Estimated by a model fitted to DFT

formula, symmetry, case, method, result
monoclinic HfO2, P21/c, Fe–Fe complex (Fe(Hf)–Fe(i)), ML-predicted HSE06 hybrid DFT, binding energy of the complex for neutral pair from neutral constituents (energy cost of separating the pair) 3.68 eV
In2O3, Ia-3, "Cr migration by the interstitial mechanism, bixbyite, charge +1", ML-r2SCAN meta-GGA, migration barrier 0.75 eV
zinc-blende GaAs, F-43m, Te on As's site next to interstitial As, ML-HSE06 hybrid DFT, binding energy of the complex for EF at the CBM (energy cost of separating the pair) 0.55 eV
alpha-Al2O3, -, Cu–Sc complex (Cu(Al)–Sc(Al)), ML-HSE06 hybrid DFT, binding energy of the complex for EF at the VBM (energy cost of separating the pair) -0.09 eV